Crystal & Functional & Free energy of grain boundary segregation [eV] \\
\hline
Co-doped Ru at 650 K & ML-r²SCAN & -0.33 \\
Mg in an hcp Co matrix (T = 500 K) & ML-r²SCAN & -0.47 \\
B-doped Al at 500 K & ML-r²SCAN & -0.84 \\
Hg in Cu at 500 K & ML-r²SCAN & -0.54 \\
Nb-doped Co at 800 K & ML-r²SCAN & -0.54 \\
Rh in Pt at 800 K & ML-r²SCAN & 0.07 \\
Ti-doped Co at 550 K & ML-r²SCAN & -0.37 \\
I-doped Ni at 900 K & ML-r²SCAN & -1.30 \\